# ML estimates (not calculations)

compound & symmetry & method & ε_inf \\
\hline
lanthanum rhenium oxide (La5Re2O12) & C2/m & ML-HSE06 hybrid DFT & 4.98 \\